Estimated by a model fitted to DFT

compound	method	work of separation [J/m²]
cubic holmium monosulfide (100)/cubic silver(100)	surrogate r2SCAN+rVV10	1.41
cubic TiRu(111)/cubic SmRh(111)	surrogate r2SCAN+rVV10	4.01
Pm-3m LaMg(111) on R-3m Y2C(0001)	surrogate r2SCAN+rVV10	1.66
cubic chromium(100)/cubic copper disulfide (100)	surrogate r2SCAN+rVV10	4.12